Estimated by a model fitted to DFT

With ML-estimated r2SCAN+rVV10, we obtain for rhombohedral CuRhO₂(101̄1) on a SnSe(111) (Cmcm) substrate a work of separation of 1.4 J/m².

With ML-estimated r2SCAN+rVV10, we obtain for hexagonal Mg(101̄0) on an orthorhombic PtSi(101) substrate a work of separation of 2.61 J/m².

With ML-estimated r2SCAN+rVV10, we obtain for cubic KCl(110) on a cubic Th₃P₄(110) substrate a work of separation of 0.55 J/m².

With ML-estimated r2SCAN+rVV10, we obtain for cubic TaN(100) on a hexagonal TiB₂(101̄2) substrate a work of separation of 4.47 J/m².

Calculations on P6/mmm ScB2(10-11) on F-43m AlSb(110) with ML-estimated r2SCAN+rVV10 (remark: this method failed a lab check: work of separation) yield a work of separation of 1.67 J/m².

With ML-estimated r2SCAN+rVV10, we obtain for monoclinic HfSe₃(101) on a cubic Mg₂Ge(111) substrate a work of separation of 0.89 J/m².

Calculations on tetragonal BaTe₃(100) on a tetragonal Pr₂O₂Te(101) substrate with ML-estimated r2SCAN+rVV10 yield a work of separation of 0.59 J/m².

With ML-estimated r2SCAN+rVV10, we obtain for I4/mmm In(001) on C2/c LaNbO4(110) (remark: this method failed a lab check: work of separation) a work of separation of 0.65 J/m².

With ML-estimated r2SCAN+rVV10, we obtain for cubic LaAlO₃(110) on a rhombohedral InF₃(011̄2) substrate a work of separation of 2.13 J/m².

Calculations on Pnma BaCO3(001) on P-3m1 SrMg2N2(0001) with ML-estimated r2SCAN+rVV10 yield a work of separation of 0.73 J/m².

With ML-estimated r2SCAN+rVV10, we obtain for rhombohedral BaSiF₆(112̄0) on a zircon-type YVO₄(100) substrate a work of separation of 0.39 J/m².

Calculations on orthorhombic TiSi(001) on a cubic CoSi(100) substrate with ML-estimated r2SCAN+rVV10 yield a work of separation of 2.88 J/m².